V(Sn) migration in SnSb2Te4 in R-3m (ion charge: 2, path: the easiest) was studied in ML-r2SCAN+rVV10 on a learned potential's paths, where its migration energy barrier equals 1.53 eV.
Within ML-r2SCAN+rVV10 on a learned potential's paths, V(S) migration in Li4Y3BiS8 in R-3m (ion charge: -2, path: the easiest) is found to have a migration energy barrier of 1.10 eV.
Migration of the Hg interstitial in Sr2HgS3 in Pnma (ion charge: 2, path: the easiest) was studied in ML-HSE06 on a learned potential's paths, where its migration energy barrier equals 0.40 eV.
Migration of the Mg interstitial in Li3MgScZrN4 in Cm (ion charge: 2, path: the easiest) was studied in ML-HSE06 on a learned potential's paths, where its migration energy barrier equals 0.59 eV.
Migration of the Ge interstitial in GeSb4Se7 in P-3m1 (ion charge: 2, path: the easiest) was studied in ML-HSE06 on a learned potential's paths, where its migration energy barrier equals 0.79 eV.
Within ML-HSE06 on a learned potential's paths, V(Mn) migration in Li14CaMn2N10 in Pmmn (ion charge: 2, path: the easiest) is found to have a migration energy barrier of 2.01 eV.
Within ML-r2SCAN+rVV10 on a learned potential's paths, Th migration by the vacancy mechanism in Li2ThAs2 in P-3m1 (charge: 3, path: the easiest) is found to have a migration energy barrier of 2.24 eV.
Within ML-r2SCAN on a learned potential's paths, V(Sc) migration in Y5Sc4In4 in I4/m (path: the easiest) is found to have a migration energy barrier of 0.89 eV.
Within ML-HSE06 on a learned potential's paths, V(La) migration in La3NbO7 in C2221 (ion charge: 3, path: the easiest) is found to have a migration energy barrier of 1.83 eV.
Within ML-HSE06 on a learned potential's paths, migration of the Co interstitial in SbCo2O2(PO4) in Pnma (ion charge: 2, path: the easiest) is found to have a migration energy barrier of 0.93 eV.
V(O) migration in BeTa2O6 in C2221 (ion charge: -2, path: the easiest) was studied in ML-HSE06 on a learned potential's paths, where its migration energy barrier equals 1.12 eV.
Within ML-HSE06 on a learned potential's paths, V(O) migration in Ba3In2O6 in I4/mmm (ion charge: -2, path: the easiest) is found to have a migration energy barrier of 0.55 eV.
Within ML-r2SCAN on a learned potential's paths, migration of the Pd interstitial in ZrPdGe in Pnma (path: the easiest) is found to have a migration energy barrier of 0.89 eV.
Within ML-r2SCAN on a learned potential's paths, Al migration by the vacancy mechanism in Y2Ti2AlCoN2 in P-6m2 (path: the easiest) is found to have a migration energy barrier of 1.00 eV.
Within ML-HSE06 on a learned potential's paths, V(Mg) migration in MgGeN2 in Pna21 (ion charge: 2, path: the easiest) is found to have a migration energy barrier of 0.85 eV.
Within ML-r2SCAN on a learned potential's paths, V(Zr) migration in Zr2Zn in Pnma (path: the easiest) is found to have a migration energy barrier of 0.61 eV.